Output of a DFT surrogate:

Formula, Theory, Remark, Elastic modulus [GPa]
amorphous Ta₄₂N₂₃Si₂₆B₉ (mass density 2.788 g cm⁻³), ML-r²SCAN+rVV10, a learned potential made the glass, 249
amorphous 52P₂O₅-36.2BaO-5.5Al₂O₃-6.3ZrO₂ (mol%), ML-r²SCAN+rVV10, a learned potential made the glass, 44.5
amorphous B₄₅C₃₄H₂₁ (mass density 1.921 g cm⁻³), ML-r²SCAN+rVV10, a learned potential made the glass, 181
amorphous 59SnO₂-41GeO₂ (mol%), ML-r²SCAN+rVV10, a learned potential made the glass, 96
amorphous Si₀.₅₇Al₀.₃₆B₀.₀₇O₀.₆₈N₀.₇₃₇, ML-r²SCAN+rVV10, a learned potential made the glass, 174
amorphous Fe₇₀Cu₁₈Ba₁₂, ML-DFT (r2SCAN), a learned potential made the glass; the modulus is about 15% above a fully relaxed glass's, 67
amorphous Hf₀.₅₉Mg₀.₂₃Si₀.₁₈O₀.₆₀₈N₀.₇₇₄, ML-r²SCAN+rVV10, a learned potential made the glass, 156
amorphous 21.2La₂O₃-36.4ZrO₂-25.5MgO-17HfO₂ (mol%), ML-r²SCAN+rVV10, a learned potential made the glass, 110
amorphous 35In₂O₃-35SnO₂-10.9Ga₂O₃-19MgO (mol%), ML-r²SCAN+rVV10, a learned potential made the glass, 116
amorphous 32.9Al₂O₃-60.1SiO₂-7P₂O₅ (mol%), ML-r²SCAN+rVV10, a learned potential made the glass, 84
amorphous Si76B13Zr11 oxide, ML-r²SCAN+rVV10, a learned potential made the glass, 59
amorphous 61Bi₂O₃-39Ga₂O₃ (mol%), ML-r²SCAN+rVV10, a learned potential made the glass, 53
amorphous 31.6Ta₂O₅-56.6SiO₂-11.8GeO₂ (mol%), ML-r²SCAN+rVV10, a learned potential made the glass, 73
amorphous 46.9P₂O₅-43.8ZrO₂-9.4La₂O₃ (mol%), ML-r²SCAN+rVV10, a learned potential made the glass, 64
amorphous Si₆₆N₃₄ (mass density 2.207 g cm⁻³), ML-r²SCAN+rVV10, a learned potential made the glass, 124
amorphous Ge₁₈Se₃₅Te₄₇, ML-r²SCAN+rVV10, a learned potential made the glass, 16.7
amorphous 78GeO₂-11.6La₂O₃-10.4Bi₂O₃ (mol%), ML-r²SCAN+rVV10, a learned potential made the glass, 62
amorphous Ti79Ta16Bi5 oxide, ML-r²SCAN+rVV10, a learned potential made the glass, 113
amorphous 66.7GeO₂-16.4ZnO-14.4TiO₂-2.6Bi₂O₃ (mol%), ML-r²SCAN+rVV10, a learned potential made the glass, 61
amorphous Al78Si17B5 oxynitride with 50% N, ML-r²SCAN+rVV10, a learned potential made the glass, 193
amorphous 53.8In₂O₃-17.1Ga₂O₃-29.1SnO₂ (mol%), ML-r²SCAN+rVV10, a learned potential made the glass, 113
amorphous Fe59C31Co10 at 2.736 g/cm³, ML-r²SCAN+rVV10, a learned potential made the glass, 299
amorphous Y₄₉Zr₃₅Si₁₆, ML-DFT (r2SCAN), a learned potential made the glass; the modulus is about 15% above a fully relaxed glass's, 61
amorphous B₅₉W₂₈Si₁₃ (mass density 2.272 g cm⁻³), ML-r²SCAN+rVV10, a learned potential made the glass, 253